{"formula": "Rb3Zr6Cu2Se2S9", "sg": "P1, No. 1", "case": "(01-1) face", "xc": "ML-r2SCAN", "surface energy γ [J/m2]": 0.39}
{"formula": "Be2(BO3)(OH)·H2O", "sg": "P1", "xc": "ML-r²SCAN and r²SCAN+rVV10", "high-frequency dielectric constant ε∞": 2.46}
{"formula": "beta-Na2U2O7", "xc": "ML-r2SCAN", "estimated Eg [eV]": 2.06}
{"formula": "Sr3P4(110) [Fdd2] on a thulium oxyiodide (001) [P4/nmm] substrate", "xc": "ML-r²SCAN+rVV10 with HSE06 band edges", "remark": "4f levels left out", "barrier height for holes going from the film to the substrate [eV]": 2.79}
{"formula": "Ba2BiAsPd4", "sg": "P-4b2, No. 117", "case": "neutral Pd vacancy (VPd), in the palladium-rich limit", "xc": "ML-r2SCAN", "formation enthalpy [eV]": 0.51}
{"formula": "P4/mmm BaNb4O6(001) on P42/mnm ZnSb2O6(100)", "xc": "ML-r²SCAN+rVV10 with HSE06 band edges", "remark": "this method failed a lab check", "Schottky barrier to the conduction band [eV]": -0.35}
{"formula": "titanium trisulfide (001) [P2_1/m] on a magnesium oxide (100) [Fm-3m] substrate", "xc": "ML-r²SCAN+rVV10 with HSE06 band edges", "barrier height for holes going from the film to the substrate [eV]": 0.56}
{"formula": "BaNa4Ga2O8", "sg": "I4/mmm, No. 139", "case": "Ce incorporated on the Na sublattice (CeNa)", "xc": "ML-r²SCAN with HSE06 band edges", "remark": "further charges may be stable", "acceptor ionization energy (-1/0) [eV]": 3.64}